Surrogate-model predictions for possibly hypothetical materials:

[an ML model of a dielectric-dependent hybrid with spin–orbit coupling] BaTiO₃/LaₓBi₁₋ₓScO₃ (x = 0.5) (substrate: BiAl₀.₂₅Sc₀.₇₅O₃(001)) (remark: this method failed a lab check): barrier height for holes going from the first layer to the second layer = -0.73 eV
[an ML model of a dielectric-dependent hybrid with spin–orbit coupling] NaSbO₃/CaZrO₃ (substrate: SrTiO₃(001)) (remark: this method failed a lab check): barrier height for holes going from the first layer to the second layer = -0.53 eV
[an ML model of a dielectric-dependent hybrid with spin–orbit coupling] LaAlₓSc₁₋ₓO₃ (x = 0.75)/PbTiO₃ (substrate: PrScO₃(001)) (remark: this method failed a lab check): barrier height for holes going from the first layer to the second layer = -1.12 eV
[an ML model of a dielectric-dependent hybrid with spin–orbit coupling] β-(InₓGa₁₋ₓ)₂O₃ (x = 0.25)/β-Al₀.₇₅In₀.₅Ga₀.₇₅O₃ (substrate: β-Al₀.₂₅Ga₁.₇₅O₃(010)) (remark: this method failed a lab check): barrier height for holes going from the first layer to the second layer = 0.00 eV
[an ML model of a dielectric-dependent hybrid with spin–orbit coupling] KTaₓNb₁₋ₓO₃ (x = 0.5)/PbHfₓTi₁₋ₓO₃ (x = 0.5) (substrate: SrTiO₃(001)) (remark: this method failed a lab check): barrier height for holes going from the first layer to the second layer = -1.14 eV
[an ML model of a dielectric-dependent hybrid with spin–orbit coupling] NaSbO₃/CaHfₓSn₁₋ₓO₃ (x = 0.25) (substrate: Bi₀.₅Y₀.₅Ga₀.₂₅Sc₀.₇₅O₃(001)) (remark: this method failed a lab check): barrier height for holes going from the first layer to the second layer = -0.09 eV
[an ML model of a dielectric-dependent hybrid with spin–orbit coupling] β-Al₀.₅In₀.₂₅Ga₁.₂₅O₃/β-Al₁.₂₅In₀.₅Ga₀.₂₅O₃ (substrate: β-AlIn₀.₂₅Ga₀.₇₅O₃(010)) (remark: this method failed a lab check): barrier height for holes going from the first layer to the second layer = 0.24 eV
[an ML model of a dielectric-dependent hybrid with spin–orbit coupling] BaHfₓTi₁₋ₓO₃ (x = 0.25)/PbZrO₃ (substrate: SrZrO₃(001)) (remark: this method failed a lab check): barrier height for holes going from the first layer to the second layer = -0.63 eV